| Crystal | Theory | Result |
|---|---|---|
| rock-salt LiI(110)/tetragonal BiOI(001) heterojunction | ML-r²SCAN+rVV10 with HSE06 band edges | valence band offset ΔEv (positive if lower in BiOI) 0.8 eV |
| C2/c SrAl4O7(110) on F-43m GaP(100) | ML-r²SCAN+rVV10 with HSE06 band edges | valence band offset ΔEv (positive if lower in GaP) -2.9 eV |